Estimated by a model fitted to DFT

## Pm-3m SmRh(100) on P-1 HfZrO4(101) [baddeleyite (-101)]
surrogate r2SCAN+rVV10 results
remark: this method failed a lab check: work of separation
work of separation: 2.26 J/m^2

## indium phosphide (100)/SrTiN2(001)
surrogate r2SCAN+rVV10 results
work of separation: 0.91 J/m^2

## diplatinum silicide (100)/holmium monotelluride (100)
surrogate r2SCAN+rVV10 results
work of separation: 2.02 J/m^2

## ScRh3(111)/Pd2Ge(11-21)
surrogate r2SCAN+rVV10 results
work of separation: 3.61 J/m^2

## platinum(110)/tin monosulfide (100)
surrogate r2SCAN+rVV10 results
remark: this method failed a lab check: work of separation
work of separation: 2.28 J/m^2

## PtCoO2(0001)/Cu2SiS3(010)
surrogate r2SCAN+rVV10 results
remark: this method failed a lab check: work of separation
work of separation: 3.39 J/m^2

## Ti3InN(110)/zirconium(10-11)
surrogate r2SCAN+rVV10 results
work of separation: 3.82 J/m^2

## zinc orthostannate (100) [spinel (110)]/neodymium diselenide (10-2)
surrogate r2SCAN+rVV10 results
work of separation: 1.18 J/m^2

## CuPd(110) bonded to platinum silicide (011)
surrogate r2SCAN+rVV10 results
remark: this method has passed no lab check, and failed one on pairs that react
work of separation: 3.16 J/m^2

## palladium monotelluride (10-10)/PtCoO2(01-12)
surrogate r2SCAN+rVV10 results
work of separation: 1.07 J/m^2

## Fm-3m NbN(100) on Pnma MoGe2(001)
surrogate r2SCAN+rVV10 results
work of separation: 2.37 J/m^2

## Pmmn TaNi3(100) on Fm-3m Li2Te(110)
surrogate r2SCAN+rVV10 results
remark: this method failed a lab check: work of separation
work of separation: 1.33 J/m^2

## Sr3P4(010)/potassium selenide (110)
surrogate r2SCAN+rVV10 results
work of separation: 0.68 J/m^2

## Cu3Sn(100)/rubidium selenide (111)
surrogate r2SCAN+rVV10 results
remark: this method failed a lab check: work of separation
work of separation: 0.41 J/m^2

## ruthenium dioxide (110)/tin disulfide (0001)
surrogate r2SCAN+rVV10 results
remark: this method failed a lab check: work of separation
work of separation: 0.34 J/m^2

## silver(III) oxide (010)/tungsten trioxide (001)
surrogate r2SCAN+rVV10 results
work of separation: 0.66 J/m^2